ML-r²SCAN+rVV10 predicts that AlIn6P7 [P21] has a magnetic moment of 0.000 μB per atom. ML-r²SCAN+rVV10 gives ZnAsS3 [P21/c] (at 300 K) a lattice thermal conductivity in 100 nm grains of 0.98 W/(m K).